A fitted model's guesses for real and hypothetical materials:

[ML-r²SCAN+rVV10 with HSE06 band edges] 1L-GeSe in contact with Hf (10-10) (remark: this method failed a lab check): n-SBH = 1.05 eV
[ML-r²SCAN+rVV10 with HSE06 band edges] monolayer SnSe2 on Ti2CCl2 (remark: this method failed a lab check): n-SBH = 0.20 eV
[ML-r²SCAN+rVV10 with HSE06 band edges] 1L-GeSe in contact with Re (0001) (remark: this method failed a lab check): n-SBH = 0.90 eV
[ML-r²SCAN+rVV10 with HSE06 band edges] 1L-MoSSe (Se side down) in contact with Tl (10-10) (remark: this method failed a lab check): n-SBH = 0.49 eV